{"compound": "C2H8Bi2N10O3", "space_group": "P-1, no. 2", "method": "ML-r²SCAN+rVV10", "mean acoustic wave velocity [km/s]": 2.0}
{"compound": "LiFrNiF6", "space_group": "P3m1, no. 156", "method": "ML-r²SCAN+U", "mean acoustic wave velocity [km/s]": 1.9}